Machine-learning estimates, not calculations

zinc-blende InP, B on In's site next to C on In's site; estimated HSE06; energy released by the reaction B_In(0) + C_In(-1) → B_In–C_In(-1) 0.17 eV
β-Si3N4, O interstitial with In occupying one Si site as its nearest neighbour; ML-estimated HSE06; binding energy for E_F pinned at the valence band's top 0.77 eV
baddeleyite (ZrO2), 1NN complex of the Sc-on-Zr substitution with an interstitial Cl atom; surrogate HSE06; binding energy (positive if they attract) (Sc_Zr(-1) + Cl_i(+1) → Sc_Zr–Cl_i(0)) 0.65 eV
Si-I, Pt on the Si sublattice directly beside an interstitial Fe atom; estimated HSE06; defect-pair binding energy for Pt_Si(0) + Fe_i(0) → Pt_Si–Fe_i(0) 0.99 eV
cuprite Cu2O, nearest-neighbour configuration of W on the Cu sublattice and the Li-on-Cu substitution; estimated HSE06; neutral-state association energy 0.08 eV
polar orthorhombic HfO2, P on Hf's site next to a vacancy of O; ML-HSE06; binding energy (positive if they attract) (Fermi level at mid-gap) 0.88 eV
ceria (CeO2) (Fm-3m), Sc-on-Ce substitution in the first coordination shell of the Ni_i defect; estimated HSE06; binding energy (positive if they attract) (Fermi level at mid-gap) 1.08 eV
alpha-quartz SiO2 (P3221), 1NN complex of one Li atom in an interstitial position with an interstitial Cr atom; ML-predicted HSE06; binding energy evaluated at the valence band's top -1.65 eV
HfZrO4 (Pc), Sr_Hf-Zn_Zr pair, an ordered alloy; ML-predicted HSE06; energy lowering upon pairing, Sr_Hf(-2) + Zn_Zr(-2) → Sr_Hf–Zn_Zr(-4) -0.33 eV
α-Al2O3, Ge_Al substitutional defect immediately neighbouring the Cu_i defect; surrogate HSE06; binding energy of the -2 complex 1.55 eV
InGaZnO4 (P2/m), substitutional Sn on the In site next to one Nb atom in place of a host In atom, an ordered alloy; estimated HSE06; neutral complex dissociation energy -0.57 eV
wurtzite GaN, Y on Ga's site next to interstitial Fe; ML-predicted HSE06; association energy for Y_Ga(0) + Fe_i(+2) → Y_Ga–Fe_i(+2) 0.28 eV
rutile GeO2, molybdenum in place of one germanium atom paired with tungsten replacing a germanium atom; estimated HSE06; stabilization energy of the pair in Mo_Ge(+1) + W_Ge(+2) → Mo_Ge–W_Ge(+3) -0.53 eV
4H-SiC, complex of Zn at a site normally held by Si and S on the C sublattice at nearest-neighbour separation; ML-predicted HSE06; binding energy, neutral complex from neutral partners 6.61 eV
β-Ga2O3, C_O-Fe_Ga complex; ML-HSE06; binding energy (positive if they attract) (C_O(+4) + Fe_Ga(+1) → C_O–Fe_Ga(+5)) 0.16 eV
germanium, F_i defect immediately neighbouring Te at a site normally held by Ge; ML-predicted HSE06; binding energy with pair and constituents neutral 1.54 eV